Estimates, from a fitted model

For each compound: ML-estimated fundamental band gap [electronvolts]; ML-estimated Debye temperature [K]; ML-estimated thermal conductivity [W/(m K)]; ML-estimated bulk modulus [GPa]; ML-estimated linear thermal expansion coefficient [10⁻⁶ K⁻¹]
Sm$_4$Sn$_3$O$_{12}$ is 4.6, 470, 3.33, 190, 8
Zn$_{0.927}$Cd$_{0.103}$Cu$_{2.01}$Ge$_{0.98}$Se$_4$ (space group I$\bar{4}$) is 1.4, 260, 2.83, 66, 10
TbP2BiO8 is 4.4, 390, 2.01, 100, 9
H$_4$I$_3$NSn is 1.8, 140, 0.98, 11, 27
Cs$_{0.56}$Rb$_{0.44}$SnI$_3$ is 1.4, 120, 0.295, 13, 32
Sr0.08Ba0.92ZnSO is 3.8, 300, 1.74, 67, 16
RbCeAgS3 is 1.8, 210, 1.00, 34, 18
Pb$_{0.95}$Ba$_{0.05}$Te$_{0.55}$Se$_{0.35}$S$_{0.1}$ is 0.38, 170, 0.83, 44, 20
lanthanum sulfide iodide (LaSI) is 3.5, 190, 1.03, 37, 17
Co(BiO3)2 is 1.0, 340, 5.0, 140, 7.6
TlHoSe2 is 1.5, 180, 1.10, 43, 15
Ba$_{0.5}$Y$_3$Si$_{0.9}$Ge$_{0.1}$S$_7$ is 2.8, 330, 1.08, 69, 12
Cu$_2$GeS$_{2.78}$Se$_{0.22}$ is 1.6, 320, 1.46, 78, 10
Tl0.96Na0.04TbS2 is 2.0, 210, 1.07, 47, 15
K$_9$In$_2$Ga$_3$O$_{12}$ is 3.6, 330, 2.11, 54, 18
Cs$_2$ZnSn$_3$S$_8$ is 2.8, 190, 0.75, 22, 18